| Compound | Theory | Remark | Work per unit area to separate the interface into two free surfaces [J/m2] |
|---|---|---|---|
| wurtz-stannite Cu2ZnSiS4(010) covered by cubic PbSe(110) | ML-r2SCAN+rVV10 | this method failed a lab check | 0.45 |